- MgCoSi5N in P63mc: ML-DFT (r2SCAN) max. phononic bandgap width 98 1/cm
- CuAgAu intermetallic in C2/m: ML-DFT (r2SCAN) interband contribution to ε2 at 1.5 eV 4.87
- La3AgZn3 in Imm2: ML-DFT (r2SCAN) ⟨ε2^inter⟩ (800–2500 nm) 50.7
- PdB2 (palladium boride) in Cmce, (110) surface plane: ML-DFT (r2SCAN) isotropic part of the surface stress tensor (positive for tension) 0.82 N/m
- VOs2Sn6 intermetallic in C222: ML-DFT (r2SCAN) rms band velocity at the Fermi level 2.74 ×10⁵ m/s
- PaHClBr in R3m: ML-r2SCAN+rVV10 interband contribution to ε2 at 5 eV 2.15
- MgFeSe2 (magnesium iron selenide) in I-42d, (001) surface plane: ML-DFT (r2SCAN) estimated band gap at the surface 0.51 eV
- CoIrPd intermetallic in P2/m: ML-DFT (r2SCAN) second-order elastic constant C66 96.9 GPa
- Al1 C2 S2 Sc3 in P3m1: ML-DFT (r2SCAN) Debye temperature TD 684 K
- La2CuTi7 intermetallic in P-4m2: ML-DFT (r2SCAN) interband contribution to ε2 at 0.5 eV 90
- Ni2Cu2FeO6 (nickel copper iron oxide) in C2/m: ML-DFT (r2SCAN) TCW -57 K
- MgGaAlO4 (magnesium gallium aluminum oxide) in Imma, N-for-O substitution: ML-r2SCAN with HSE06 band edges (remark: further charges may be stable) (−1/0) CTL below the CBM 2.93 eV
- C12H16CoN2O6 in C2/c: ML-DFT (r2SCAN) bandgap (r2SCAN, SOC not included) 2.04 eV
- O8 Se2 Ti1 in R3: ML-DFT (r2SCAN) vibrational free energy at 50 K 77.1 meV atom⁻¹
- Ta3ZnC2 (tantalum zinc carbide) in P6_3/mmc: ML-DFT (r2SCAN) reflectivity (650 nm) 57.9 %
- Pd6BiSb in Pmma: ML-DFT (r2SCAN) compressional wave velocity 3.89 km/s